# Output of a DFT surrogate for real and hypothetical materials

GeMgZnAg$_2$ (space group #119)
functional: ML-r2SCAN
imaginary part of the relative permittivity at 633 nm: 22.1

Y$_2$Si$_2$O$_7$ (yttrium disilicate) (space group #14), Cr$_\text{Y}$, in the growth that favours it most
functional: ML-r2SCAN with HSE06 band edges
remark: further charges may be stable
E$_f$(q = 0, E$_F$ = E$_{VBM}$): 1.15 eV

Nb4MnRh3 (space group Cmmm)
functional: ML-r2SCAN
minimum unscreened plasma energy over polarizations: 4.09 eV

ZnCo$_3$Al$_8$O$_{16}$ (space group #1)
functional: ML-r2SCAN
J$_s$: 0.008 T

BaP3O8 (space group P-1), (001) surface, from the bulk band edges
functional: ML-r2SCAN+U
electron affinity χ: 1.64 eV

BaCdO$_2$ (space group #62)
functional: ML-r2SCAN
hole-polaron mass m$_{pol}$: 4.7 m_0

Pt$_{16}$H$_{23}$N$_3$O$_6$ (space group #1)
functional: ML-r2SCAN+rVV10
estimated dE_g/d ln V: 0.15 eV

Si$_3$MnCu (space group #63)
functional: ML-r2SCAN
negative of the ratio of the real to the imaginary part of the permittivity at 633 nm: 0.01

HfZrMo2 (space group Cmcm)
functional: ML-r2SCAN
N(E$_F$): 1.06 per eV per atom

AuGa (space group Fddd)
functional: ML-r2SCAN
maximum plasma energy ħω_p: 7.27 eV

Sr3HfF10 (space group P21/c)
functional: ML-r2SCAN + SOC
r2SCAN gap with SOC: 7.62 eV

Ca2In17 (space group R-3m)
functional: ML-r2SCAN
ν: 0.423

LiPu$_2$InAg$_2$F$_{14}$ (space group #1)
functional: ML-r2SCAN
maximum sphere-projected spin moment: 3.62 Bohr magnetons

Cs$_3$NbTe$_4$ (space group #62)
functional: ML-HSE06
estimated minimum direct band gap: 2.06 eV

HfZrTiSnO$_8$ (space group #2)
functional: ML-r2SCAN
elastic modulus c$_{13}$: 147 GPa

K$_3$HSe$_2$O$_8$ (tripotassium hydrogen diselenate) (space group #15)
functional: ML-r2SCAN
average acoustic velocity: 2.39 km/s